Crystal  Symmetry  Functional  ρλ along the worst axis [×10⁻¹⁶ Ω m²]
intermetallic HfZr2Nb14Ag2  I4/mmm  ML-r2SCAN  14.3
Sr4Hf4SiSe3  Amm2  ML-r2SCAN  215
Sr3GaGe3 (strontium gallium germanide)  Cmcm  ML-r2SCAN  127
La8NTe4O3  R-3m  ML-r²SCAN+rVV10  103